CaHf6LaSc6Sr2 (Amm2, #38) | ML-r²SCAN | ε_2^inter(5 eV) 4.66
Ni2Sb5Zr (I4/mmm, #139) | ML-r²SCAN | ε_2^inter(5 eV) 8.9
Ga9RuScY2 (P-43m, #215) | ML-r²SCAN | ε_2^inter(5 eV) 9.7
B2PdPt6SrY2 (R-3m, #166) | ML-r²SCAN | ε_2^inter(5 eV) 6.48
IrLa3Se2 (I4/mmm, #139) | ML-r²SCAN+rVV10 | ε_2^inter(5 eV) 8.8
Ta2Mo4As5C11 (Cmmm) | ML-r²SCAN | ε_2^inter(5 eV) 11.9
Ca2Y2Zn (C2/c, #15) | ML-r²SCAN | ε_2^inter(5 eV) 3.65
Ag2TaFe (P4/mmm) | ML-r²SCAN | ε_2^inter(5 eV) 7.48
Sr2Ge2As2P (C2/m) | ML-r²SCAN+rVV10 | ε_2^inter(5 eV) 9.6
Ti3VRu2 (P4/mmm) | ML-r²SCAN | ε_2^inter(5 eV) 12.2
Pd2SiSn (P-1) | ML-r²SCAN | ε_2^inter(5 eV) 8.11
AcC2Eu2Sn (Pmma, #51) | ML-r²SCAN | ε_2^inter(5 eV) 5.54